# Approximate values from a learned model

According to ML-r2SCAN+rVV10, amorphous Sn46As44Ga10 oxide (remark: a learned potential made the glass) has a ΔE$_{f}$ of -1.68 eV atom⁻¹.
At the ML-r2SCAN with HSE06's shift level, amorphous Te$_{0.59}$S$_{0.28}$Sb$_{0.13}$ (remark: a learned potential made the glass; this method failed a lab check) shows a predicted Tauc bandgap E$_{g}$ of 0.64 eV.
According to ML-DFT-r2SCAN, La3Co2Ge4 [I4mm] has a free-carrier plasma frequency of 1.91 eV.
According to ML-DFT-r2SCAN, the (21-30) ScCo$_{4}$B surface [P6/mmm, no. 191] has a surface energy of 2.40 J m⁻².
According to ML-DFT-r2SCAN, the (2 1 1) Ca$_{3}$KO surface [Pm-3m, no. 221] has a work function Φ of 2.55 eV.
According to ML-DFT-r2SCAN, Sc$_{4}$CuAg$_{3}$Sb$_{5}$ [C2/m, no. 12] has a predicted bandgap of 0.00 eV.
According to ML-r2SCAN+rVV10, the (5 1 0) Cd$_{3}$SeS$_{2}$ surface [Cmc2$_{1}$, no. 36] has an ionization energy of 6.20 eV.
At the ML-r2SCAN+rVV10 level, the interface between Pb(001) and Zr-terminated SrZrO$_{3}$(010) (remark: this method failed a lab check) shows an interfacial work of separation of 0.53 J m⁻².
According to ML-DFT-r2SCAN, Na$_{2}$MgSnSe$_{4}$ [I-42m, no. 121] has an incompressibility of 27.0 GPa.
At the ML-r2SCAN+rVV10 with HSE06 band edges level, the Ti(0001) [P6$_{3}$/mmc]/TiO$_{2}$(101) [I4$_{1}$/amd] interface, fit 2 (remark: this method failed a lab check) shows an n-type SBH of 0.06 eV.
According to ML-DFT-HSE06, interstitial H in Li$_{2}$ZnO$_{2}$ [Immm, no. 71] (remark: further charges may be stable) has a (0/+) defect level above the top of the valence band of 3.50 eV.
At the ML-r2SCAN+D3 level, amorphous As53Ga11Se26S10 (remark: a learned potential made the glass) shows a predicted band gap excluding tail states of 1.47 eV.
According to ML-DFT-r2SCAN, NdPd7O12 [Im-3] has a formation energy of -0.94 eV atom⁻¹.
According to ML-DFT-r2SCAN, the (0 1 0) Co$_{3}$Ir surface [Pmmn, no. 59] has an energy of adsorption of NH$_{3}$ (r²SCAN meta-GGA) of -0.95 eV.
According to ML-r2SCAN+U, SnTi$_{2}$O$_{2}$(SbO$_{4}$)$_{2}$ [P6/mmm, no. 191] has an effective mass of a hole (m*$_{h}$) of 1.98 m0.
At the ML-DFT-HSE06 level, Cr on Mg's site in MgCdTe2 [I-42d] (remark: further charges may be stable) shows a (0/+) defect level above the top of the valence band of 0.27 eV.
According to ML-DFT-r2SCAN, the (101) surface of SnH18C11 [P1] has a surface energy of 0.03 J m⁻².
According to ML-DFT-r2SCAN, the (1 1 0) facet of podlesnoite (BaCa$_{2}$(CO$_{3}$)$_{2}$F$_{2}$) (from the bulk band edges) has an ionization energy of 5.89 eV.
According to ML-r2SCAN+rVV10, Ge$_{16}$H$_{14}$N$_{2}$O$_{4}$Zn [P-1, no. 2] has a CBM effective mass of 0.93 m0.
According to ML-DFT-r2SCAN, a dilute V solute in Ti [P63/mmc] has a solution energy referenced to the solute's elemental chemical potential of 0.46 eV.
According to ML-DFT-r2SCAN, the (1 1 0) Cs$_{2}$TiF$_{6}$ surface [Fm-3m, no. 225] has a surface energy of 0.14 J m⁻².
At the ML-r2SCAN+rVV10 level, the (1 0 2) Cs$_{2}$GeSnTe$_{4}$ surface [I-42m, no. 121] shows an ionization energy of 4.10 eV.
According to ML-DFT-r2SCAN, a Sb$_{3}$Hf gate electrode on amorphous HfO$_{2}$, with 2 O/nm² at the interface (remark: a learned potential made the glass) has an unrelaxed work of adhesion of 2.28 J m⁻².
According to ML-DFT-r2SCAN, CsNa$_{2}$PO$_{4}$ [Pna2$_{1}$, no. 33] (remark: without LO-TO splitting) has a maximum zone-center phonon frequency (no LO-TO splitting) of 1063 1/cm.
At the ML-DFT-r2SCAN level, InAlP$_{2}$(001) contacted by Ga shows an interfacial energy of 0.32 J m⁻².
At the ML-RPBE level, the (1 1 0) Ru$_{2}$CrSn surface [Fm-3m, no. 225] shows a DFT-RPBE adsorption energy E$_{ads}$ of O of -0.47 eV.
At the ML model of a dielectric-dependent hybrid + SOC level, the SrTi$_{0.5}$Hf$_{0.5}$O$_{3}$/KSbO$_{3}$ heterojunction grown on Ba$_{0.5}$Sr$_{0.5}$TiO$_{3}$(001) (remark: this method failed a lab check) shows a valence band offset ΔE$_{v}$ (positive if lower in KSbO$_{3}$) of 0.25 eV.
At the ML-DFT-r2SCAN level, amorphous Zn45Ag45In10 oxide (remark: a learned potential made the glass) shows a zero-frequency dielectric constant of 15.0.
According to ML-r2SCAN+rVV10, amorphous silicon lanthanum oxynitride (La/(Si+La) = 0.17, N/(N+O) = 0.71) (remark: a learned potential made the glass) has a mass per unit volume of 3.71 g/cm³.
According to ML-DFT-r2SCAN, La$_{6}$SnS$_{4}$ [Cmcm, no. 63] has an electrical resistivity at 300 K of 108 μΩ cm.
At the ML-DFT-r2SCAN level, crystalline InC on amorphous SiO2 (remark: a learned potential made the glass) shows an unrelaxed work of adhesion of 0.54 J m⁻².